According to ML-HSE06 + SOC, an InGaSb (62.5% In)/InAs heterostructure, coherently strained to (001)-oriented InP has an estimated second layer's gap of 0.344 eV.

At the ML-HSE06 + SOC level, an AlP/In0.25Al0.5Ga0.25As0.875P0.125 heterostructure, coherently strained to (110)-oriented AlP shows an estimated second layer's gap of 1.18 eV.